Within ML-r2SCAN meta-GGA, Y16Th8Si7GeN32O8 (Cmc21) is found to have an electronic permittivity by r2SCAN of 6.13.
Within ML-r2SCAN meta-GGA, Tb2ScN3 (P-3m1, no. 164) is found to have an electronic permittivity of 10.9.
Within ML-r2SCAN and r2SCAN+rVV10, CuGaSiTe4 (I-4, no. 82) is found to have an electronic permittivity of 10.2.
Within ML-r2SCAN meta-GGA, ZnAgBiF6 (R3m, no. 160) is found to have an electronic permittivity of 2.87.
Within ML-r2SCAN and r2SCAN+rVV10, Fr9Cs2Hg3I17 (C2/m, no. 12) is found to have an electronic permittivity of 3.25.
Eu2Pt2O7 (Fd-3m) was studied in ML-HSE06, on the structure from PBE0, where its electronic permittivity in HSE06 equals 6.07.
Within ML-HSE06 hybrid DFT, KTi2(VO4)3 (R-3c, no. 167) is found to have an electronic permittivity of 4.08.
AuPSe4 (P-1, no. 2) was studied in ML-r2SCAN meta-GGA, where its electronic permittivity equals 7.25.
Within ML-r2SCAN meta-GGA, TlLaW2O8 (C2/c, no. 15) is found to have an electronic permittivity by r2SCAN of 4.56.
Within ML-HSE06 hybrid DFT, Mn2NbSbO6 (P21/c, no. 14) is found to have an electronic permittivity of 5.34.
Ba2Sc2Se5 (Pnna, no. 52) was studied in ML-r2SCAN meta-GGA, where its electronic permittivity equals 6.55.
Ba2ZnAlF9 (Pnma, no. 62) was studied in ML-r2SCAN meta-GGA, where its electronic permittivity equals 2.29.